CaMg2Au8 [C2/m] | ML-r2SCAN meta-GGA | rms Fermi velocity: 9.0 ×10⁵ m/s
Ni-Hf-Co compound NiHf$_5$Co$_6$ [Immm] | ML-r2SCAN meta-GGA | rms Fermi velocity: 3.76 ×10⁵ m/s
Tb$_2$Ti$_8$Si$_2$AsC$_4$ [Pmm2] | ML-r2SCAN meta-GGA | rms Fermi velocity: 2.77 ×10⁵ m/s
calcium nickel indium germanide (Ca$_3$NiIn$_3$Ge$_2$) [P-62m] | ML-r2SCAN meta-GGA | rms Fermi velocity: 5.67 ×10⁵ m/s
La-V-Zn-Sn compound La$_2$V$_5$Zn$_2$Sn [P4/mbm] | ML-r2SCAN meta-GGA | rms Fermi velocity: 2.14 ×10⁵ m/s
Mn$_2$V$_3$Co$_4$Ge$_3$Pt$_{18}$ [P4/mmm] | ML-r2SCAN meta-GGA | rms Fermi velocity: 3.08 ×10⁵ m/s
CaLaNi2Si2 [P-3m1] | ML-r2SCAN meta-GGA | rms Fermi velocity: 4.41 ×10⁵ m/s
lanthanum magnesium nitride (La$_6$Mg$_2$N) [Fm-3m] | ML-r2SCAN meta-GGA | rms Fermi velocity: 3.31 ×10⁵ m/s
Sr2Pt3RhSb4 [P31m] | ML-r2SCAN meta-GGA | rms Fermi velocity: 5.19 ×10⁵ m/s
Y$_{16}$Mg$_4$Al$_4$Zn$_7$Ga [R-3m] | ML-r2SCAN meta-GGA | rms Fermi velocity: 2.53 ×10⁵ m/s
Mg-Hf-Ag compound MgHfAg$_4$ [P6/mmm] | ML-r2SCAN meta-GGA | rms Fermi velocity: 6.61 ×10⁵ m/s
La2Ni2Al [Cmmm] | ML-r2SCAN meta-GGA | rms Fermi velocity: 4.43 ×10⁵ m/s
Sc$_6$Ca$_2$CO [Fm-3m] | ML-r2SCAN meta-GGA | rms Fermi velocity: 1.94 ×10⁵ m/s
Ca5Ir3O12 [P-62m] | ML-r2SCAN meta-GGA | rms Fermi velocity: 1.74 ×10⁵ m/s
Ca3AcZr3B16 [P6/mmm] | ML-r2SCAN meta-GGA | rms Fermi velocity: 5.95 ×10⁵ m/s
Zn$_2$SiMoPd$_{12}$ [Pmmn] | ML-r2SCAN meta-GGA | rms Fermi velocity: 2.97 ×10⁵ m/s
Sr2Au4PbGe3 [P-4m2] | ML-r2SCAN meta-GGA | rms Fermi velocity: 7.19 ×10⁵ m/s
Ta6IrSb [Pm-3] | ML-r2SCAN meta-GGA | rms Fermi velocity: 2.53 ×10⁵ m/s
CaGa$_2$Ni$_2$Bi$_8$Pt$_6$ [P3m1] | ML-r2SCAN meta-GGA | rms Fermi velocity: 5.28 ×10⁵ m/s
Li-Mg-Tl compound Li$_6$Mg$_3$Tl [P2$_1$/m] | ML-r2SCAN meta-GGA | rms Fermi velocity: 7.40 ×10⁵ m/s
Th-Ga-Au compound Th$_8$Ga$_7$Au [Pm] | ML-r2SCAN+rVV10 | rms Fermi velocity: 2.43 ×10⁵ m/s
Ni-Ir-Zn compound Ni$_4$IrZn$_3$ [Pmma] | ML-r2SCAN meta-GGA | rms Fermi velocity: 2.42 ×10⁵ m/s
Sr-Pt-Sn-Bi compound SrPt$_2$SnBi [P2$_1$/m] | ML-r2SCAN meta-GGA | rms Fermi velocity: 6.18 ×10⁵ m/s
Ho-Pt-In compound Ho$_2$Pt$_2$In [C2] | ML-r2SCAN meta-GGA | rms Fermi velocity: 4.07 ×10⁵ m/s
Zr-Ni-Rh-Ga compound ZrNiRhGa [I-4m2] | ML-r2SCAN meta-GGA | rms Fermi velocity: 3.29 ×10⁵ m/s
La$_5$MgSiGe [I-43m] | ML-r2SCAN meta-GGA | rms Fermi velocity: 1.86 ×10⁵ m/s
nickel manganese silicide (Ni$_{12}$MnSi$_3$) [R-3m] | ML-r2SCAN meta-GGA | rms Fermi velocity: 2.20 ×10⁵ m/s
Sc-Cu-Rh-Ga compound Sc$_3$CuRh$_6$Ga$_4$ [I422] | ML-r2SCAN meta-GGA | rms Fermi velocity: 4.47 ×10⁵ m/s
VTa2Se4S2 [P3m1] | ML-r2SCAN+rVV10 | rms Fermi velocity: 2.32 ×10⁵ m/s
Zr-Ga compound Zr$_3$Ga [P6$_3$/mmc] | ML-r2SCAN meta-GGA | rms Fermi velocity: 3.31 ×10⁵ m/s
Y5AgSb2 [I4/mcm] | ML-r2SCAN meta-GGA | rms Fermi velocity: 2.45 ×10⁵ m/s
Sr-Sc-Ga compound Sr$_2$Sc$_2$Ga$_3$ [C2/m] | ML-r2SCAN meta-GGA | rms Fermi velocity: 3.06 ×10⁵ m/s